Predictions of a model fitted to DFT:

ML-r2SCAN with HSE06 band edges predicts that HfN on InAlAs2(001) (remark: this method failed a lab check) has a Schottky barrier height for electrons of 0.64 eV.
ML-r2SCAN with HSE06 band edges predicts that CrB in contact with Ge (111) (remark: this method failed a lab check) has a Schottky barrier height for electrons of 0.61 eV.
ML-r2SCAN with HSE06 band edges predicts that NbB in contact with diamond (110) (remark: this method failed a lab check) has a Schottky barrier height for electrons of 4.34 eV.
ML-r2SCAN with HSE06 band edges gives VN in contact with H-terminated diamond (111) (remark: this method failed a lab check) a Schottky barrier height for electrons of 4.72 eV.
ML-r2SCAN with HSE06 band edges predicts that Mo2B on O-terminated diamond(111) (remark: this method failed a lab check) has a Schottky barrier height for electrons of 3.01 eV.
ML-r2SCAN with HSE06 band edges predicts that VPd3 in contact with CdS (0001) (remark: this method failed a lab check) has a Schottky barrier height for electrons of 0.11 eV.
ML-r2SCAN with HSE06 band edges gives ReSi in contact with AlP (001) (remark: this method failed a lab check) a Schottky barrier height for electrons of 0.77 eV.
ML-r2SCAN with HSE06 band edges gives SrGe in contact with AlN (000-1) (remark: this method failed a lab check) a Schottky barrier height for electrons of 3.29 eV.
ML-r2SCAN with HSE06 band edges predicts that Mo3P in contact with Si (111) (remark: this method failed a lab check) has a Schottky barrier height for electrons of 0.48 eV.
ML-r2SCAN with HSE06 band edges gives Sc in contact with β-Ga2O3 (100) (remark: this method failed a lab check) a Schottky barrier height for electrons of 0.06 eV.
ML-r2SCAN with HSE06 band edges gives Nb3Ga in contact with Si (110), with Te segregated at the interface (remark: this method failed a lab check) a Schottky barrier height for electrons of 0.23 eV.
ML-r2SCAN with HSE06 band edges predicts that NbSn2 in contact with β-Ga2O3 (100) (remark: this method failed a lab check) has a Schottky barrier height for electrons of 0.70 eV.
ML-r2SCAN with HSE06 band edges predicts that TiRu in contact with Ge (111) (remark: this method failed a lab check) has a Schottky barrier height for electrons of 0.50 eV.
ML-r2SCAN with HSE06 band edges predicts that Ti4P3 in contact with 3C-SiC (100) (remark: this method failed a lab check) has a Schottky barrier height for electrons of 0.35 eV.
ML-r2SCAN with HSE06 band edges predicts that LaPd5 in contact with Si (110) (remark: this method failed a lab check) has a Schottky barrier height for electrons of 0.62 eV.
ML-r2SCAN with HSE06 band edges predicts that LaRh2 in contact with β-Ga2O3 (-201) (remark: this method failed a lab check) has a Schottky barrier height for electrons of -0.05 eV.
ML-r2SCAN with HSE06 band edges gives V3Si in contact with AlGaN2 (0001) (remark: this method failed a lab check) a Schottky barrier height for electrons of 0.87 eV.
ML-r2SCAN with HSE06 band edges gives Pt5Ga3 in contact with AlGaN2 (10-10) (remark: this method failed a lab check) a Schottky barrier height for electrons of 1.99 eV.
ML-r2SCAN with HSE06 band edges gives La3In on Si(111) (remark: this method failed a lab check) a Schottky barrier height for electrons of 0.29 eV.
ML-r2SCAN with HSE06 band edges predicts that PdTe2 in contact with β-Ga2O3 (100) (remark: this method failed a lab check) has a Schottky barrier height for electrons of 1.09 eV.
ML-r2SCAN with HSE06 band edges gives Mo3P on Si(001), with segregated Y (remark: this method failed a lab check) a Schottky barrier height for electrons of 0.35 eV.
ML-r2SCAN with HSE06 band edges gives TiGa3 in contact with ZnO (0001) (remark: this method failed a lab check) a Schottky barrier height for electrons of -0.82 eV.
ML-r2SCAN with HSE06 band edges gives Cr in contact with Si (100) (remark: this method failed a lab check) a Schottky barrier height for electrons of 0.54 eV.
ML-r2SCAN with HSE06 band edges gives YGe in contact with GaN (000-1) (remark: this method failed a lab check) a Schottky barrier height for electrons of 0.73 eV.
ML-r2SCAN with HSE06 band edges gives TiOs on O-terminated diamond(001) (remark: this method failed a lab check) a Schottky barrier height for electrons of 3.62 eV.
ML-r2SCAN with HSE06 band edges gives Ag3Sn in contact with ZnO (0001) (remark: this method failed a lab check) a Schottky barrier height for electrons of -0.22 eV.
ML-r2SCAN with HSE06 band edges gives NbNi3 in contact with Si (100) (remark: this method failed a lab check) a Schottky barrier height for electrons of 0.50 eV.
ML-r2SCAN with HSE06 band edges gives HfSi2 in contact with CdZnTe2 (110) (remark: this method failed a lab check) a Schottky barrier height for electrons of 0.57 eV.
ML-r2SCAN with HSE06 band edges predicts that RhSi in contact with β-Ga2O3 (100) (remark: this method failed a lab check) has a Schottky barrier height for electrons of 0.43 eV.
ML-r2SCAN with HSE06 band edges gives ScPd3 on Ge(110) (remark: this method failed a lab check) a Schottky barrier height for electrons of 0.54 eV.
ML-r2SCAN with HSE06 band edges gives EuSi2 in contact with Si (100) (remark: this method failed a lab check) a Schottky barrier height for electrons of 0.51 eV.
ML-r2SCAN with HSE06 band edges gives ErPt2 in contact with GaN (000-1) (remark: this method failed a lab check; 4f levels left out) a Schottky barrier height for electrons of 0.38 eV.